Calculated results with some random noise added

crystal	symmetry	system	method	remark	result
wurtzite AlN	-	substitutional Ti on the Al sublattice beside C on the N site	approximate HSE06	-	ε(+1/0) referenced to the valence band edge 0.73 eV
monoclinic HfO2	P21/c	first-neighbour pair formed by a single H interstitial and an interstitial O atom	approximate HSE06	-	energy lowering upon pairing, H_i(+1) + O_i(0) → H_i–O_i(+1) -0.01 eV
monoclinic ZrO2	P21/c	N substituting for O next to Y on the Zr site	approximate HSE06	-	binding energy (positive if they attract) (N_O(-1) + Y_Zr(-1) → N_O–Y_Zr(-2)) 0.14 eV
4H-SiC	-	complex of a single Si atom replacing C and the As_Si substitutional defect at nearest-neighbour separation	approximate HSE06	As_Si–Si_C(+1) can rearrange into a lower defect; As_Si–Si_C can rearrange into a lower defect	E_C − ε(+1/-1) -0.51 eV
silicon	-	B on Si's site next to S on Si's site	approximate HSE06	-	binding energy of the complex formed via B_Si(-1) + S_Si(+2) → B_Si–S_Si(+1) 0.83 eV
α-quartz SiO2	-	interstitial F	approximate HSE06	F_i(+1) can rearrange into a lower defect; F_i can rearrange into a lower defect	(+1/0) level measured from the valence band maximum 0.81 eV
wurtzite GaN	-	Fe on Ga's site next to a vacancy of Ga	approximate HSE06	-	transition level above valence band (0/-1) 1.39 eV
α-Al2O3	-	Zn atom occupying an Al site	approximate HSE06	-	0/-1 charge-state transition energy above the VBM 1.08 eV